Estimated by a model fitted to DFT

compound; method; remark; separation work [J/m^2]
film of Tb (0001) [P63/mmc] on YCu5 (11-21) [P6/mmm]; ML-predicted r2SCAN+rVV10; -; 2.98
I4/mmm Mn3Ga(001) on I-42m Cu2ZnGeS4(110); ML-predicted r2SCAN+rVV10; this method failed a lab check: work of separation; 2.07
film of TaN (10-10) [P-6m2] on Ni3S2 (10-11) [R32]; ML-predicted r2SCAN+rVV10; -; 1.17
P63/mmc AuSn(10-10) on P4/mbm Nb3Si2(100); ML-predicted r2SCAN+rVV10; -; 2.55
P63/mmc ZrNi3(0001) on Pm-3m ErMg(100); ML-predicted r2SCAN+rVV10; -; 3.26
film of NdPt2 (110) [Fd-3m] on Cs2PtC2 (10-10) [P-3m1]; ML-predicted r2SCAN+rVV10; this method failed a lab check: work of separation; 0.83
P-6m2 WC(10-10) on Fm-3m Rb2PtCl6(111); ML-predicted r2SCAN+rVV10; this method failed a lab check: work of separation; 0.29
film of Hf (0001) [P63/mmc] on Sr2Nb5O9 (001) [P4/mmm]; ML-predicted r2SCAN+rVV10; -; 2.52
Pm-3m Pd3Sn(111) on P4/mmm TiAlN2(001) [rock salt (100)]; ML-predicted r2SCAN+rVV10; -; 2.33
film of Mo2GaC (0001) [P63/mmc] on HfTe5 (021) [Cmcm]; ML-predicted r2SCAN+rVV10; -; 2.35
Imm2 Cu2SnTe3(010) on Pm-3m LaPb3(110); ML-predicted r2SCAN+rVV10; -; 1.08
film of ZrRh3 (100) [Pm-3m] on Zr5Te4 (110) [I4/m]; ML-predicted r2SCAN+rVV10; -; 2.62
film of In (110) [I4/mmm] on HfW2 (111) [Fd-3m]; ML-predicted r2SCAN+rVV10; -; 3.73
film of Co (0001) [P63/mmc] on Cu3Al (021) [Pmmn]; ML-predicted r2SCAN+rVV10; -; 3.83
film of NbAs2 (20-1) [C2/m] on ZrO2 (11-1) [P21/c]; ML-predicted r2SCAN+rVV10; this method failed a lab check: work of separation; 0.91
Pnma SrNbO3(010) on I4/mmm Sr2TiO4(001); ML-predicted r2SCAN+rVV10; this method failed a lab check: work of separation; 3.02
Pm-3m LaB6(111) on Imma MgB7(001); ML-predicted r2SCAN+rVV10; this method failed a lab check: work of separation; 2.44
film of Pt2Si (100) [I4/mmm] on CaNb2O4 (100) [Pbcm]; ML-predicted r2SCAN+rVV10; this method failed a lab check: work of separation; 1.88
film of VTc (110) [Pm-3m] on KYS2 (10-14) [R-3m]; ML-predicted r2SCAN+rVV10; this method failed a lab check: work of separation; 1.31
I4/mmm NbGa3(001) on P63mc Ru7B3(0001); ML-predicted r2SCAN+rVV10; -; 4.38
P31c Si3N4(10-10) on Fm-3m CeO2(110); ML-predicted r2SCAN+rVV10; -; 2.41
film of Cr2AlC (0001) [P63/mmc] on TiW (100) [Fd-3m] [bcc (100)]; ML-predicted r2SCAN+rVV10; -; 4.68
film of LiF (100) [Fm-3m] on SrZrO3 (010) [Pnma]; ML-predicted r2SCAN+rVV10; -; 1.19
R-3m RbLaSe2(10-14) on Imm2 SrSi6N8(100); ML-predicted r2SCAN+rVV10; -; 1.66